Task: estimate the ML-r2SCAN+rVV10 with HSE06 band edges result for the rhombohedral Bi$_2$Se$_3$(0001)/cubic CdS(100) interface.
Answer: valence band step from CdS to Bi$_2$Se$_3$ -0.15 eV

Task: estimate the ML-r2SCAN result for Sr3PtGa3Ge2 in P-62m.
Answer: Drude plasma energy ħΩ_p 3.27 eV

Task: estimate the ML-r2SCAN with HSE06's shift result for amorphous Ge$_{22.1}$Si$_{12.4}$O$_{58.3}$N$_{7.2}$ (remark: a learned potential made the glass; this method failed a lab check).
Answer: estimated optical band gap E$_g$ from the Tauc plot 4.60 eV

Q: What does ML-r2SCAN give for ErCuSi in P6$_3$/mmc, No. 194?
A: The bulk modulus B$_0$ is 106 GPa.

Q: What does ML-r2SCAN+rVV10 give for a film of cubic YB$_{12}$(110) on orthorhombic Rb$_2$S$_5$(001) (remark: this method failed a lab check)?
A: The work per unit area to separate the interface into two free surfaces is 1.94 J/m2.

Q: What does ML-r2SCAN give for ErTmAg$_2$ in Fm$\bar{3}$m, No. 225?
A: The formation energy per atom is -0.34 eV atom⁻¹.

Task: estimate the ML-r2SCAN result for CuZnIn$_4$S$_8$ in Pm$\bar{3}$m, No. 221.
Answer: Drude plasma energy ħΩ_p 1.89 eV

Task: estimate the ML-GW (G₀W₀@r2SCAN) result for KHfTl$_3$Ni$_3$S$_{16}$ in P2$_1$/m, No. 11.
Answer: estimated band gap E$_g$ 1.63 eV

Q: What does ML-r2SCAN give for a film of MnRu on a-HfSiO$_4$ (remark: a learned potential made the glass)?
A: The work per unit area to separate the interface without relaxation is 1.18 J/m2.

Q: What does ML-r2SCAN give for an isolated Cu solute atom in Mn (manganese) in P4$_1$32, No. 213?
A: The solution energy referenced to the solute's elemental chemical potential is 0.01 eV.

Q: What does ML-r2SCAN give for Zr$_4$Nb$_4$Zn$_6$Ru in R$\bar{3}$, No. 148?
A: The bulk modulus B$_0$ is 136 GPa.

Q: What does ML-r2SCAN give for amorphous B$_{17.9}$Ca$_{12.2}$Si$_7$K$_{6.6}$O$_{56.3}$ (remark: a learned potential made the glass)?
A: The static dielectric constant ε$_0$ is 7.27.